Estimates for ideal, clean interfaces

| Crystal | Theory | Remark | Interfacial work of separation [J m⁻²] |
|---|---|---|---|
| CuPd(110) coating on MoB₂(011̄2) | ML-r²SCAN+rVV10 | this method has passed no lab check, and failed one on pairs that react | 3.5 |
| Ru(0001) on HfSi(111) (FeB structure) | ML-r²SCAN+rVV10 | this method has passed no lab check, and failed one on pairs that react | 4.3 |
| P4/mmm CoPt(001)/Fm3̄m NdS(100) interface | ML-r²SCAN+rVV10 | - | 2.6 |
| Pm3̄m YPt₃(111)/Fm3̄m Au(100) interface | ML-r²SCAN+rVV10 | - | 2.9 |
| I4/mcm Hf₂Si(001)/R32 Ni₃Se₂(101̄1) interface | ML-r²SCAN+rVV10 | - | 3.5 |
| P6₃/mmc Hf(0001)/Pnma IrGe(011) interface | ML-r²SCAN+rVV10 | - | 4.3 |
| P6̄m2 LiPd(101̄0)/P3̄m1 Ge₂Sb₂Te₅(0001) interface | ML-r²SCAN+rVV10 | this method failed a lab check: work of separation | 1.4 |
| R3̄ La₄Ti₃O₁₂(011̄2)/Pnma BeAl₂O₄(100) interface | ML-r²SCAN+rVV10 | - | 2.4 |
| Ni(111) on WSi2(001) (molybdenum disilicide structure) | ML-r²SCAN+rVV10 | this method has passed no lab check, and failed one on pairs that react | 4.6 |
| Fm-3m Rh(111) on Fm-3m BaS(100) | ML-r²SCAN+rVV10 | this method failed a lab check: work of separation | 1.4 |
| C2/m Ni₃Sn₄(001)/Pm3̄m SrTl(100) interface | ML-r²SCAN+rVV10 | - | 1.7 |
| P6₃/mmc Hf(0001)/Pmmn Cu₃Sn(001) interface | ML-r²SCAN+rVV10 | - | 3.3 |
| F4̄3m GaAs(110)/P2/c GdTaO₄(001) interface | ML-r²SCAN+rVV10 | - | 0.6 |
| Immm Nb₃B₄(001)/Pnma TcP₃(100) interface | ML-r²SCAN+rVV10 | this method failed a lab check: work of separation | 3.6 |
| Pm3̄m TiRe(110)/Fm3̄m CoSi₂(110) interface | ML-r²SCAN+rVV10 | - | 4.9 |
| P6₂22 NbGe₂(101̄0)/P4/mmm NbIr(101) interface | ML-r²SCAN+rVV10 | - | 3.5 |
| P6₃/mmc Ti(0001)/I4/mcm Nb₅Ge₃(101) interface | ML-r²SCAN+rVV10 | - | 4.4 |
| R3̄m Bi₃Se₄(0001)/C2/c BiO₂(100) interface | ML-r²SCAN+rVV10 | this method failed a lab check: work of separation | 0.2 |
| I4/mmm La₂BiO₂(101)/Fm3̄m Al(110) interface | ML-r²SCAN+rVV10 | - | 1.4 |
| Pnma Ru₄Si₃(001)/Pmmn Cu₃Al(021) interface | ML-r²SCAN+rVV10 | - | 4 |
| Fm3̄m ZrO₂(110)/Pna2₁ ZnGeN₂(010) interface | ML-r²SCAN+rVV10 | - | 1.6 |
| Fm3̄m Au(100)/P6₃/mmc Pt₂B(0001) interface | ML-r²SCAN+rVV10 | - | 3.1 |
| P4₂/mnm IrO₂(100)/Pnma Ru₂Si(001) interface | ML-r²SCAN+rVV10 | - | 3.3 |
| P4/mmm MnIr(110)/Fm3̄m CaF₂(110) interface | ML-r²SCAN+rVV10 | this method failed a lab check: work of separation | 1 |